AlCa deposited on HfO2 | ML-r2SCAN (remark: a learned potential made the glass) | unrelaxed work of separation: 2.47 J/m^2
crystalline NbHfC2 deposited on HfO2 | ML-r2SCAN (remark: a learned potential made the glass) | unrelaxed work of separation: 1.88 J/m^2
Ru3Ti on amorphous HfSiO4 | ML-r2SCAN (remark: a learned potential made the glass) | unrelaxed work of separation: 1.69 J/m^2
Pt3Hf deposited on HfO2, with 2 interfacial O atoms per nm² | ML-r2SCAN (remark: a learned potential made the glass) | unrelaxed work of separation: 3.36 J/m^2
Re3Hf deposited on HfO2 | ML-r2SCAN (remark: a learned potential made the glass) | unrelaxed work of separation: 3.49 J/m^2
crystalline HfRuC2 on amorphous HfO2 | ML-r2SCAN (remark: a learned potential made the glass) | unrelaxed work of separation: 1.97 J/m^2
crystalline Zr3TiN4 deposited on HfO2 | ML-r2SCAN (remark: a learned potential made the glass) | unrelaxed work of separation: 2.15 J/m^2
Ta3V deposited on HfO2, with 7 interfacial O atoms per nm² | ML-r2SCAN (remark: a learned potential made the glass) | unrelaxed work of separation: 2.85 J/m^2
crystalline RuTiC2 deposited on HfO2 | ML-r2SCAN (remark: a learned potential made the glass) | unrelaxed work of separation: 1.55 J/m^2
crystalline Al3Ag deposited on SiO2 | ML-r2SCAN (remark: a learned potential made the glass) | unrelaxed work of separation: 0.77 J/m^2
crystalline TaZr on amorphous ZrO2 | ML-r2SCAN (remark: a learned potential made the glass) | unrelaxed work of separation: 4.05 J/m^2
largely disordered CdRe deposited on ZrO2, with 7 interfacial O atoms per nm² | ML-r2SCAN (remark: a learned potential made the glass) | unrelaxed work of separation: 2.51 J/m^2
crystalline Pd3V on amorphous ZrO2 with 4.5 O/nm² between them | ML-r2SCAN (remark: a learned potential made the glass) | unrelaxed work of separation: 2.95 J/m^2
V3Os on amorphous HfO2 | ML-r2SCAN (remark: a learned potential made the glass) | unrelaxed work of separation: 3.30 J/m^2
Ag3Pt on amorphous HfO2 with 4.5 O/nm² between them | ML-r2SCAN (remark: a learned potential made the glass) | unrelaxed work of separation: 2.72 J/m^2
AlNi deposited on Al2O3 | ML-r2SCAN (remark: a learned potential made the glass) | unrelaxed work of separation: 1.56 J/m^2
Re3Mo on amorphous ZrO2 | ML-r2SCAN (remark: a learned potential made the glass) | unrelaxed work of separation: 2.98 J/m^2
Sc deposited on Al2O3 | ML-r2SCAN (remark: a learned potential made the glass) | unrelaxed work of separation: 4.60 J/m^2
largely disordered BaW deposited on Al2O3, with 4.5 interfacial O atoms per nm² | ML-r2SCAN (remark: a learned potential made the glass) | unrelaxed work of separation: 2.25 J/m^2
Mg3Sr deposited on ZrO2 | ML-r2SCAN (remark: a learned potential made the glass) | unrelaxed work of separation: 2.27 J/m^2
crystalline Nb3HfC4 on amorphous HfO2 | ML-r2SCAN (remark: a learned potential made the glass) | unrelaxed work of separation: 1.76 J/m^2
Cr3Al on amorphous Al2O3 | ML-r2SCAN (remark: a learned potential made the glass) | unrelaxed work of separation: 1.73 J/m^2
Rh3Ga deposited on Al2O3 | ML-r2SCAN (remark: a learned potential made the glass) | unrelaxed work of separation: 1.18 J/m^2
crystalline W3Ta on amorphous ZrO2 with 4.5 O/nm² between them | ML-r2SCAN (remark: a learned potential made the glass) | unrelaxed work of separation: 3.53 J/m^2
largely disordered Zr3Cr on amorphous HfO2 | ML-r2SCAN (remark: a learned potential made the glass) | unrelaxed work of separation: 3.93 J/m^2
LaRh deposited on HfO2, with 4.5 interfacial O atoms per nm² | ML-r2SCAN (remark: a learned potential made the glass) | unrelaxed work of separation: 3.32 J/m^2
crystalline TaTiC2 deposited on Al2O3, with 7 interfacial O atoms per nm² | ML-r2SCAN (remark: a learned potential made the glass) | unrelaxed work of separation: 1.73 J/m^2
Ag3Y deposited on Al2O3 | ML-r2SCAN (remark: a learned potential made the glass) | unrelaxed work of separation: 1.86 J/m^2
Ti3Pd on amorphous ZrO2 with 4.5 O/nm² between them | ML-r2SCAN (remark: a learned potential made the glass) | unrelaxed work of separation: 4.13 J/m^2
crystalline IrPt deposited on ZrO2 | ML-r2SCAN (remark: a learned potential made the glass) | unrelaxed work of separation: 1.48 J/m^2
largely disordered CaW deposited on HfO2 | ML-r2SCAN (remark: a learned potential made the glass) | unrelaxed work of separation: 3.50 J/m^2
Be deposited on ZrO2 | ML-r2SCAN (remark: a learned potential made the glass) | unrelaxed work of separation: 2.99 J/m^2